In place of calculations or measurements, all entries below give a machine-learned model's estimate of what the named method would yield. Some random noise has been added.

In this work, the E_b (neutral defects, energy released on pairing) for a complex of P substituting for O and a C interstitial in rutile TiO2 (P42/mnm, #136) at the ML-HSE06 level is 0.6 eV.
Entry for the In(101)/Sr-terminated SrMoO3(001) (cubic perovskite type) junction incorporating 6.4e14 atoms/cm² of O (remark: not checked against measurements): ML-r2SCAN relaxed separation energy per unit area = 1.4 J/m^2.
The value we adopt for the ML-r2SCAN interface segregation energy (lowest-energy interface site minus semiconductor bulk site) of one Se atom in place of a host Ge atom at the Ge(001) face beneath a layer of ZrSi (FeB type) (remark: an idealized interface) is about -2.66 eV.
The ML-r2SCAN value of the best-site segregation energy for Be on a host lattice site located at the Ge(110)/Hf5Si3 boundary (remark: an idealized interface) is -0.91 eV.
Result for the complex formed by bismuth at the nitrogen position and vanadium at the gallium position in wurtzite GaN (P6_3mc), ML-HSE06 level, binding energy (positive if they attract) (between neutral defects): 0.8 eV.
In the ML-HSE06 description of a Co-on-Si substitution complexed with a S-on-Si substitution in zinc-blende Si0.5Ge0.5 (F-43m, No. 216, an ordered alloy), the E_b (neutral defects, positive = bound) is 2.0 eV.
ML-r²SCAN+rVV10 predicts the film-substrate work of separation (including relaxation, with the impurity remaining on the surface where it is more stable) for Sn(100) in contact with Si-terminated Ti3SiC2(0001) (312 MAX type) across an interface containing Cl impurities at 9.2e14 cm⁻² (remark: this method has passed no lab check, and failed one on pairs that react) to be 0.49 J/m^2.
If ML-HSE06 is used for a complex of sulfur at an interstitial site and niobium substituting for indium in bixbyite In2O3 (#206), the resulting binding energy (positive if they attract) (between neutral defects) is 1.66 eV.
The short answer is that the ML-r²SCAN+rVV10 relaxed separation work (lower of the values for leaving the impurity on the film or on the substrate) for the RuAl(110)/NaCl(110) (rock salt type) interface with F at 2/3 monolayer coverage (remark: this method failed a lab check: a work of adhesion's change between two substrates) is 0.6 J/m^2.
